Machine-learning estimates for possibly hypothetical materials (not calculations)

We ran ML-r²SCAN and HSE06 on AuCMo3O11 in R-3c, No. 167 and found that its high-frequency relative permittivity is 5.20. When CdAl3PbAs5 in P1, No. 1 is calculated with ML-r2SCAN, the ε_elec from r2SCAN is 11.9. When LiBiTiO4 in P2/c, No. 13 is calculated with ML-HSE06, the high-frequency relative permittivity is 4.77. We ran ML-r2SCAN on K2PdO2 in Immm, No. 71 and found that its high-frequency relative permittivity is 4.10. We ran ML-r2SCAN on TlGdSe2 in Fd-3m and found that its ε_elec from r2SCAN is 8.00. We ran ML-r²SCANh on GaGeSe in R-3m, No. 166 and found that its high-frequency relative permittivity is 8.3. We ran ML-r2SCAN on Na2ZnSnTeS3 in Cm, No. 8 and found that its ε_elec from r2SCAN is 5.18. When Mg3CdO4 in Pmn21 is calculated with ML-HSE06, the high-frequency relative permittivity is 3.11. We ran ML-r²SCAN+rVV10 and HSE06 on C4H8Cl2NpO3 in C2/c, No. 15 and found that its high-frequency relative permittivity is 2.81. We ran ML-r2SCAN on RbKCdO2 in I4mm, No. 107 and found that its high-frequency relative permittivity is 3.08. When TaFeRuGa in F-43m, No. 216 is calculated with ML-r2SCAN, the high-frequency relative permittivity is 30.0. We ran ML-r2SCAN on Al2SiGeAs2Se2 in P3, No. 143 and found that its ε_elec from r2SCAN is 7.79. We ran ML-r2SCAN on La2O3 in Ia-3, No. 206 and found that its high-frequency relative permittivity is 4.00. When InO in P-6m2, No. 187 is calculated with ML-HSE06, the high-frequency relative permittivity is 5.23. We ran ML-r2SCAN on H15C11N5O6 in Pm, No. 6 and found that its ε_elec from r2SCAN is 2.78. We ran ML-HSE06 on LaCoO3 in P2221 and found that its high-frequency relative permittivity is 6.34. We ran ML-r2SCAN on La3Zn3Ga3Te8Se4 in P-1, No. 2 and found that its ε_elec from r2SCAN is 8.4. We ran ML-r2SCAN on C7H9FO2 in C2/c, No. 15 and found that its high-frequency relative permittivity is 2.52. When Y3Mg3Ta4O16F3 in Pm, No. 6 is calculated with ML-HSE06, the high-frequency relative permittivity is 3.71. We ran ML-r2SCAN on Y12SiC10 in C222, No. 21 and found that its ε_elec from r2SCAN is 13.8. When YNb3O9 in Cc, No. 9 is calculated with ML-r2SCAN, the ε_elec from r2SCAN is 5.21. We ran ML-r²SCAN and PBEsol+U on Ag2O3 in R-3c and found that its high-frequency relative permittivity is 25.5. We ran ML-HSE06 on Ba2CdTe3 in Pnma, No. 62 and found that its high-frequency relative permittivity is 6.37. We ran ML-HSE06 on SnP2O7 in P2_1/c, No. 14 and found that its high-frequency relative permittivity is 2.53.